{"formula": "a-B50Si30H20 (mass density 2.141 g cm⁻³)", "xc": "ML-r²SCAN", "remark": "a learned potential made the glass", "εs": 15.7}